# Estimates from a network trained on simulations (not first-principles results)

We ran ML-r²SCAN with HSE06's shift on amorphous hafnium aluminum lanthanum oxide (Al/(Hf+Al+La) = 0.3, La/(Hf+Al+La) = 0.27) (remark: a learned potential made the glass; this method failed a lab check) and found that its estimated optical gap E_opt from Tauc extrapolation is 5.68 eV.

When the RuO2(110) [P42/mnm]/PrOI(001) [P4/nmm] contact, coincidence cell 2 is calculated with ML-r²SCAN+rVV10 with HSE06 band edges (remark: this method failed a lab check; 4f levels left out), the barrier height Φ_Bn is 2.93 eV.

We ran ML-r²SCAN+U on the (10-1) surface plane of Ni3SnO5 (Pc) (from the bulk band edges) and found that its ionization potential is 5.68 eV.

We ran ML-DFT-r2SCAN on the (112) surface plane of ZrGePRu4S (Pmm2) and found that its vacuum work function is 4.47 eV.

When the Co(111) [Fm-3m]/6H SiC(10-10) interface is calculated with ML-r²SCAN+rVV10 (remark: this method failed a lab check), the interface separation energy is 3.73 J/m^2.

When Zn10Ga2Co2SiIr (P63/mmc) is calculated with ML-DFT-r2SCAN, the plasma frequency is 3.35 eV.

When the (10-14) surface of SrSnN2 (R-3m) is calculated with ML-DFT-r2SCAN, the ionization potential is 3.46 eV.

We ran an ML model of a dielectric-dependent hybrid with spin–orbit coupling on SrZrO3/PbTiO3 on KNbO3(001) (remark: this method failed a lab check) and found that its hole barrier from SrZrO3 into PbTiO3 is -1.58 eV.

When InAl3Bi4 (I-42m) is calculated with ML-DFT-r2SCAN, the estimated band-gap energy is 0.19 eV.

We ran ML-r²SCAN with HSE06's shift on amorphous Si66Mg29Cu5 oxide (remark: a learned potential made the glass; this method failed a lab check) and found that its estimated optical gap E_opt from Tauc extrapolation is 5.30 eV.

When MnAu3 (I4/mmm) is calculated with ML-DFT-PBEsol, the resistivity ρ at 300 K is 7.8 μΩ·cm.

We ran ML-HSE06 with spin-orbit coupling where it matters, over all directions on NbCdB5AsN6 (Pmm2) and found that its electron band mass is 0.63 mₑ.